Estimates, from a fitted model

Columns: ML-estimated average atomic volume [Å³]; ML-estimated formation enthalpy [eV atom⁻¹]; ML-estimated melting point [K]; ML-estimated Youngs modulus [GPa]; ML-estimated total thermal conductivity [W/(m K)]
CaPH10S3O5 [P-1] | 11.51 -1.15 543 25.6 0.9
Ba₃Al₂Ge₂ | 31.6 -0.57 1245 52 2.2
CrAg₂H₆C₄N₂F₆ | 11.72 -0.92 537 21.5 1.0
Er₂Te₂Mo₂O₁₃ | 13.82 -2.29 1243 86 1.5
AsBrCl₂F₆ | 18.99 -1.35 262 13.4 1.0
B0.85Rh0.15F3 | 12.07 -2.82 489 31.0 2.6
Y₂Hg₃H₂O₅ | 14.83 -1.86 1048 63 1.9
Nb₂SnB | 15.89 -0.49 1999 233 30
LiW₀.₈Se₀.₂AsO₆ | 11.65 -1.80 1031 107 3.3
NaNi₂Ge | 14.44 -0.22 1127 91 29
Pr2Ga9Ru5 | 16.54 -0.54 1536 158 11
Sr₃Ag₃BiS₄I₄ | 28.9 -1.15 1043 39.9 0.32
NaGa₂ | 20.8 -0.16 746 45.4 24
YbMo₆Se₈ | 20.6 -0.77 1520 75 1.5
Y₆Rh₅Au [No. 71] | 20.6 -0.78 1640 93 44
Nd2Si2O5S2 | 16.05 -3.09 1649 120 2.2
Er₂H₁₃C₆CsBr₂O₁₁ | 12.48 -1.28 664 26.4 1.3
GdCu(WS4)2 | 21.1 -0.91 1249 58 2.6
Hf₀.₈Zr₀.₂FeSi | 14.73 -0.74 2072 257 5.5
CaO₄ | 13.36 -1.27 872 59 2.4
Sr₂Cl₂O | 24.0 -2.99 1439 53 2.2
Cs₄CdBr₆ | 40.3 -1.86 844 16.1 0.39
HoGa₃Pb₂S₈ | 23.2 -1.03 1240 58 0.77
C₇H₈ClCuNO [No. 2] | 10.48 -0.15 490 17.7 2.0